a-(Ge₀.₈₂Ti₀.₁₈)O₂ by an ML model of a learned potential => density (d) 3.27 g/cm3
CsGe₂In₉ in No. 191 by ML-r2SCAN+rVV10 => modulus of rigidity (G) 10.6 GPa
Al₃Si/a-SiO₂ by ML-DFT-r2SCAN (remark: a learned potential made the glass) => unrelaxed interfacial separation energy per unit area 0.98 J m-2
ordered GaSb₀.₁₂₅As₀.₈₇₅ in No. 216, Al at the Sb position, under the most favorable growth conditions for the defect by ML-r2SCAN with HSE06 band edges (remark: further charges may be stable) => formation energy with the Fermi level at midgap 0.57 eV
MgGa₂SiN₄ in No. 121, Ga on the Si site, under the most favorable growth conditions for the defect by ML-r2SCAN with HSE06 band edges (remark: further charges may be stable) => formation energy with the Fermi level at midgap 1.03 eV
Si0.3125Ge0.6875/ZnS0.4375Te0.5625 on Si0.5Ge0.5(001) by ML-HSE06 + SOC (remark: this method failed a lab check) => conduction-band offset (ZnS₀.₄₃₇₅Te₀.₅₆₂₅ minus Si₀.₃₁₂₅Ge₀.₆₈₇₅) 0.28 eV
Gd2V2O2Se3 in C2/m, (10-1) surface by ML-DFT-r2SCAN => surface energy per unit area 0.75 J m-2
beta-tin tetraborate, In at the Sn position by ML-r2SCAN with HSE06 band edges (remark: further charges may be stable) => ε(0/+1) − Ev 1.35 eV
Ni₁₃Ge₂ in No. 2, (1-21) slab by ML-DFT-r2SCAN => surface energy per unit area 1.85 J m-2
La₂Nd₂AlInO₉ in No. 15 by ML-DFT-r2SCAN => r2SCAN electronic dielectric constant 4.34
TaOsS₄ homobilayer by ML-r2SCAN+rVV10 (remark: this method failed a lab check) => work of separation 0.362 J m-2
MgHg2Si3Te2 in C2 by ML-DFT-r2SCAN => compression modulus 49.5 GPa